AlGaSb2 (110)–Ti2Pd interface by ML-r2SCAN -> interfacial energy σ 0.41 J/m^2
GaSb (001)–VIr3 interface by ML-r2SCAN -> interfacial energy σ 1.01 J/m^2
O-terminated diamond (110)–In interface by ML-r2SCAN -> interfacial energy σ 0.66 J/m^2
3C-SiC (001)–Tb interface by ML-r2SCAN -> interfacial energy σ 0.82 J/m^2
ZrMo2 on ZnTe(001) by ML-r2SCAN -> interfacial energy σ 0.57 J/m^2
La2Ni3 on 3C-SiC(001) by ML-r2SCAN -> interfacial energy σ 1.00 J/m^2
GaN (10-10)–ScNiGa2 interface by ML-r2SCAN -> interfacial energy σ 0.61 J/m^2
TiSi on 6H-SiC(000-1) by ML-r2SCAN -> interfacial energy σ 1.99 J/m^2
ScGa on Si(001), with segregated B by ML-r2SCAN -> interfacial energy σ 0.28 J/m^2
BeTe (110)–Pd interface by ML-r2SCAN -> interfacial energy σ -0.60 J/m^2
Ga2AsP (110)–TiPdGe interface by ML-r2SCAN -> interfacial energy σ 0.82 J/m^2
GaSb (001)–Hf2Pd interface by ML-r2SCAN -> interfacial energy σ 0.42 J/m^2
BeTe (110)–TaIr interface by ML-r2SCAN -> interfacial energy σ 1.38 J/m^2
CdTe (110)–YSe interface by ML-r2SCAN -> interfacial energy σ -0.32 J/m^2
Si (001)–ScB2 interface, with interfacial Bi by ML-r2SCAN -> interfacial energy σ 1.57 J/m^2
Ga2AsSb (001)–TiAl2 interface by ML-r2SCAN -> interfacial energy σ 0.94 J/m^2
InAlP2 (001)–V5Si3 interface by ML-r2SCAN -> interfacial energy σ 1.01 J/m^2
BAs (001)–YSn3 interface by ML-r2SCAN -> interfacial energy σ 0.03 J/m^2
ZnO (000-1)–RhSi interface by ML-r2SCAN -> interfacial energy σ 0.36 J/m^2
InAlAs2 (110)–Ho interface by ML-r2SCAN -> interfacial energy σ -3.01 J/m^2
Sc5Si3 on diamond(001) by ML-r2SCAN -> interfacial energy σ 3.29 J/m^2
AlGaAs2 (001)–Hf3Si2 interface by ML-r2SCAN -> interfacial energy σ 0.59 J/m^2
O-terminated diamond (110)–Ti3Ga interface by ML-r2SCAN -> interfacial energy σ -4.85 J/m^2
CdTe (110)–VIr3 interface by ML-r2SCAN -> interfacial energy σ 1.56 J/m^2
CdZnTe2 (110)–Rh2Si interface by ML-r2SCAN -> interfacial energy σ 1.12 J/m^2
BAs (001)–V2Ga5 interface by ML-r2SCAN -> interfacial energy σ 1.17 J/m^2
HfRh3 on Ge(111) by ML-r2SCAN -> interfacial energy σ 0.19 J/m^2
O-terminated diamond (001)–WC interface by ML-r2SCAN -> interfacial energy σ -0.22 J/m^2
InAlP2 (110)–ZrB2 interface by ML-r2SCAN -> interfacial energy σ 1.49 J/m^2
GaAs (110)–VPt interface by ML-r2SCAN -> interfacial energy σ 0.93 J/m^2
GaSb (001)–TiSi interface by ML-r2SCAN -> interfacial energy σ 1.15 J/m^2
4H-SiC (000-1)–Sr5Ge3 interface by ML-r2SCAN -> interfacial energy σ 1.64 J/m^2